# Machine-learning estimates

When amorphous Zn44Si25In18Y13 oxide is calculated with ML-r²SCAN (remark: a learned potential made the glass), the static relative permittivity is 12. When amorphous In82Ga13As5 oxide is calculated with ML-r²SCAN (remark: a learned potential made the glass), the static relative permittivity is 15. When amorphous tellurium germanium lead oxide (Te<sub>0.56</sub>Ge<sub>0.27</sub>Pb<sub>0.17</sub>O<sub>1.83</sub>) is calculated with ML-r²SCAN (remark: a learned potential made the glass), the static relative permittivity is 18. We ran ML-r²SCAN on amorphous magnesium hafnium silicon oxide (Mg<sub>0.4</sub>Hf<sub>0.37</sub>Si<sub>0.23</sub>O<sub>1.6</sub>) (remark: a learned potential made the glass) and found that its static relative permittivity is 12. When amorphous In36Ta34Ti30 oxide is calculated with ML-r²SCAN (remark: a learned potential made the glass), the static relative permittivity is 20. We ran ML-r²SCAN on amorphous Nb39Al38Hf20Si3 oxide (remark: a learned potential made the glass) and found that its static relative permittivity is 15. We ran ML-r²SCAN on amorphous Ni57B43 oxynitride with 31% N (remark: a learned potential made the glass) and found that its static relative permittivity is 9. We ran ML-r²SCAN on amorphous SiMgON (25.4 at.% Si, 15.6 at.% Mg, 44.3 at.% O and 14.8 at.% N) (remark: a learned potential made the glass) and found that its static relative permittivity is 8. When amorphous Sb-Se-Al (33 at.% Se and 17 at.% Al, balance Sb) is calculated with ML-r²SCAN (remark: a learned potential made the glass), the static relative permittivity is 27. We ran ML-r²SCAN on amorphous Zr-H (35 at.% H, balance Zr, density 1.927 g/cm³) (remark: a learned potential made the glass) and found that its static relative permittivity is 16. When amorphous Hf89Al7La4 oxide is calculated with ML-r²SCAN (remark: a learned potential made the glass), the static relative permittivity is 19. When amorphous SiGeON (30.1 at.% Si, 4.9 at.% Ge, 55.3 at.% O and 9.8 at.% N) is calculated with ML-r²SCAN (remark: a learned potential made the glass), the static relative permittivity is 4.7. When amorphous Si<sub>0.787</sub>C<sub>0.17</sub>N<sub>0.043</sub>:H (6 at.% H, density 2.350 g/cm³) is calculated with ML-r²SCAN (remark: a learned potential made the glass), the static relative permittivity is 16. We ran ML-r²SCAN on amorphous Ti/Zr-doped SiO<sub>2</sub> (9 cation % Ti and 4 cation % Zr) (remark: a learned potential made the glass) and found that its static relative permittivity is 4.5. We ran ML-r²SCAN on amorphous Te-Nb (19 at.% Nb, balance Te) (remark: a learned potential made the glass) and found that its static relative permittivity is 29. We ran ML-r²SCAN on amorphous Ga-doped Al<sub>2</sub>O<sub>3</sub> (8 cation % Ga) (remark: a learned potential made the glass) and found that its static relative permittivity is 9. When amorphous Al61N15C12H12 at 2.093 g/cm³ is calculated with ML-r²SCAN (remark: a learned potential made the glass), the static relative permittivity is 12. We ran ML-r²SCAN on amorphous SiAlON (24.6 at.% Si, 16.4 at.% Al, 29.5 at.% O and 29.5 at.% N) (remark: a learned potential made the glass) and found that its static relative permittivity is 8. When amorphous hafnium aluminum lead oxide (Hf<sub>0.54</sub>Al<sub>0.38</sub>Pb<sub>0.08</sub>O<sub>1.73</sub>) is calculated with ML-r²SCAN (remark: a learned potential made the glass), the static relative permittivity is 16. When amorphous S-Te-Ga (37 at.% Te and 13 at.% Ga, balance S) is calculated with ML-r²SCAN (remark: a learned potential made the glass), the static relative permittivity is 20. We ran ML-r²SCAN on amorphous Zr77Lu23 oxide (remark: a learned potential made the glass) and found that its static relative permittivity is 22. We ran ML-r²SCAN on amorphous titanium niobium oxide (Ti<sub>0.55</sub>Nb<sub>0.45</sub>O<sub>2.225</sub>) (remark: a learned potential made the glass) and found that its static relative permittivity is 28. When amorphous Zr-Hf-Ge-O (cation ratio Zr:Hf:Ge = 66:25:9) is calculated with ML-r²SCAN (remark: a learned potential made the glass), the static relative permittivity is 21. When amorphous Si69Sr19Y12 oxide is calculated with ML-r²SCAN (remark: a learned potential made the glass), the static relative permittivity is 7.3. When amorphous tellurium silicon aluminum oxide (Te<sub>0.6</sub>Si<sub>0.34</sub>Al<sub>0.06</sub>O<sub>1.97</sub>) is calculated with ML-r²SCAN (remark: a learned potential made the glass), the static relative permittivity is 12. We ran ML-r²SCAN on amorphous P13Sb14S73 (remark: a learned potential made the glass) and found that its static relative permittivity is 11. We ran ML-r²SCAN on amorphous zinc indium aluminum oxide (Zn<sub>0.41</sub>In<sub>0.4</sub>Al<sub>0.19</sub>O<sub>1.295</sub>) (remark: a learned potential made the glass) and found that its static relative permittivity is 13. We ran ML-r²SCAN on amorphous La46Ga44In10 oxide (remark: a learned potential made the glass) and found that its static relative permittivity is 18. When amorphous lanthanum hafnium magnesium oxide (La<sub>0.45</sub>Hf<sub>0.4</sub>Mg<sub>0.15</sub>O<sub>1.625</sub>) is calculated with ML-r²SCAN (remark: a learned potential made the glass), the static relative permittivity is 22. We ran ML-r²SCAN on amorphous Te-Ge-S (16 at.% Ge and 15 at.% S, balance Te) (remark: a learned potential made the glass) and found that its static relative permittivity is 25. When amorphous silicon zirconium aluminum oxide (Si<sub>0.72</sub>Zr<sub>0.24</sub>Al<sub>0.04</sub>O<sub>1.98</sub>) is calculated with ML-r²SCAN (remark: a learned potential made the glass), the static relative permittivity is 6.2. When amorphous AlZrHfLaON (16.3 at.% Al, 14 at.% Zr, 9.9 at.% Hf, 5 at.% La, 4.9 at.% O and 49.9 at.% N) is calculated with ML-r²SCAN (remark: a learned potential made the glass), the static relative permittivity is 22.